Rough figures, taken from calculations and perturbed at random

approximate hybrid DFT (HSE06) run on β-Ga2O3 [C2/m], Be on Ga's site next to a vacancy of O finished: (+/−) charge transition level above the VBM = 3.75 eV
approximate hybrid DFT (HSE06) run on α-Al2O3 [R-3c], Cl on O's site next to a vacancy of Al (remark: Cl_O–v_Al can rearrange into a lower defect) finished: (−/2−) charge transition level above the VBM = 2.03 eV
approximate hybrid DFT (HSE06) run on monoclinic HfO2 [P21/c], Mg on Hf's site next to Y on Hf's site (remark: the host may rearrange around Mg_Hf–Y_Hf(+2); the host may rearrange around Mg_Hf–Y_Hf(+1)) finished: (2+/+) charge transition level above the VBM = 0.51 eV
approximate hybrid DFT (HSE06) run on IGZO [P2/m], nitrogen–vacancy defect pair (N_O–V_Zn), long-range-ordered alloy (remark: N_O–v_Zn(+3) can rearrange into a lower defect; the host may rearrange around N_O–v_Zn(+3); N_O–v_Zn(+2) can rearrange into a lower defect; the host may rearrange around N_O–v_Zn(+2); N_O–v_Zn can rearrange into a lower defect) finished: (3+/2+) charge transition level above the VBM = 1.6 eV
approximate hybrid DFT (HSE06) run on germanium-I, carbon–nitrogen defect pair (C_Ge–N_Ge) finished: (2−/3−) charge transition level above the VBM = 0.53 eV
approximate hybrid DFT (HSE06) run on cubic indium phosphide [F-43m], phosphorus–tin defect pair (P_In–Sn_In) finished: (3+/2+) charge transition level above the VBM = 0.73 eV
approximate hybrid DFT (HSE06) run on 4H-silicon carbide, defect pair of carbon-site sulfur and silicon-site vanadium finished: (+/0) charge transition level above the VBM = 2.78 eV
approximate hybrid DFT (HSE06) run on HZO [Pc], lanthanum–magnesium defect pair (La_Zr–Mg_Hf), long-range-ordered alloy (remark: the host may rearrange around La_Zr–Mg_Hf(+2); the host may rearrange around La_Zr–Mg_Hf(+1)) finished: (2+/+) charge transition level above the VBM = 0.42 eV
approximate hybrid DFT (HSE06) run on monoclinic zirconia, carbon–titanium defect pair (C_O–Ti_Zr) (remark: the host may rearrange around C_O–Ti_Zr(+6); C_O–Ti_Zr(+6) may not be converged) finished: (6+/4+) charge transition level above the VBM = 2.33 eV
approximate hybrid DFT (HSE06) run on h-boron nitride, boron–oxygen defect pair (B_N–O_N) finished: (+/0) charge transition level above the VBM = 2.53 eV
approximate hybrid DFT (HSE06) run on α-quartz silica [P3_221], silicon-site magnesium (Mg_Si) (remark: the host may rearrange around Mg_Si(0)) finished: (0/−) charge transition level above the VBM = 2.15 eV
approximate hybrid DFT (HSE06) run on wurtzite AlN [P63mc], S on N's site next to Y on Al's site finished: (+/0) charge transition level above the VBM = 4.76 eV
approximate hybrid DFT (HSE06) run on carbon [Fd-3m], beryllium–oxygen defect pair (Be_C–O_C) finished: (0/−) charge transition level above the VBM = 2.37 eV
approximate hybrid DFT (HSE06) run on c-silicon, substitutional silver atom (Ag_Si) finished: (−/2−) charge transition level above the VBM = 1.06 eV
approximate hybrid DFT (HSE06) run on wurtzite gallium nitride [P6_3mc], manganese–vacancy defect pair (Mn_Ga–V_N) finished: (0/−) charge transition level above the VBM = 2.81 eV
approximate hybrid DFT (HSE06) run on Si2N2O [Cmc21], vacancy of O next to a vacancy of O finished: (−/2−) charge transition level above the VBM = 6.01 eV
approximate hybrid DFT (HSE06) run on c-indium oxide, zirconium–vacancy defect pair (Zr_In–V_O) finished: (3+/2+) charge transition level above the VBM = 2.09 eV
approximate hybrid DFT (HSE06) run on hexagonal germanium dioxide, hafnium–vacancy defect pair (Hf_Ge–V_Ge) (remark: the host may rearrange around Hf_Ge–v_Ge(+1)) finished: (+/0) charge transition level above the VBM = -0.07 eV